Rough figures, taken from calculations and perturbed at random

* monoclinic hafnium oxide in P2$_1$/c, no. 14, $\mathrm{W_{Hf}}$–$\mathrm{Lu_{Hf}}$ complex: approximate HSE complex binding energy for Fermi level at the host's own trapped hole's level (energy released on pairing) 0.5 eV